Surrogate-model predictions

Compound  Symmetry  Case  Theory  Remark  Result
hexagonal La2O3  P-3m1  C_La-C_O complex  ML-estimated HSE06  -  pair binding energy (C_La(+1) + C_O(-2) → C_La–C_O(-1)) 3.06 eV
zinc-blende ZnSe  -  Fe_Zn with a neighbouring V_Zn with charge -1  estimated r2SCAN  -  energy barrier for diffusion (excluding formation) 1.36 eV
InGaZnO4  P2/m  Mg_Ga-H_i complex, an ordered alloy  ML-HSE06  shallow levels aren't counted  +1/0 level, VBM-referenced 0.07 eV
zinc-blende GaP  -  H_i interstitial beside In in place of one Ga atom  estimated HSE06  shallow levels aren't counted  +1/-1 ionization level above the VBM 1.29 eV
wurtzite ZnO  -  1NN complex of F occupying one O site with interstitial Zn  estimated HSE06  shallow levels aren't counted  +3/+1 charge-state transition energy above the VBM 2.13 eV
α-Al2O3  -  complex of titanium on the aluminum site and a chromium interstitial  ML-HSE06  -  complex binding energy for total charge -1 1.07 eV
4H-SiC  -  germanium replacing a silicon atom paired with oxygen replacing a silicon atom  estimated HSE06  shallow levels aren't counted  transition level above valence band (+2/+1) 0.62 eV
wurtzite GaN  P63mc  Nb on Ga's site next to interstitial vanadium (V, which isn't a vacancy)  ML-estimated HSE  -  association energy ((Nb_Ga-vanadium_i) (q = +1) formed from Nb_Ga (q = 0) + vanadium_i (q = +1), energy cost of separating the pair) 1.06 eV